Crystal	Space group	Functional	Remark	Result
MnSeO	R3m, #160	ML-r²SCAN+rVV10	-	shear modulus 23.2 GPa
TlPdF6	P21/c	ML-r²SCAN+U	-	hole mass 3.18 m_e
NaCl(001)–Ag(111) interface	-	ML-r²SCAN+rVV10	this method failed a lab check	work of separation 0.37 J/m²
Ce7FeSi16	Fm-3m, #225	ML-DFT-r2SCAN	-	bulk modulus 90 GPa
Zr3TiN2	R-3m, #166	ML-DFT-r2SCAN	-	predicted band gap 0.00 eV
dibarium nitride	R-3m, #166	ML-DFT-r2SCAN	-	bulk modulus 17.3 GPa
amorphous Si/Mg-doped Y2O3 (15 cation % Si and 6 cation % Mg)	-	an ML model of a learned potential	-	density 4.67 g/cm³
CrVH2I2Cl2	I-4, #82	ML-r²SCAN+rVV10	-	hole mass 7.8 m_e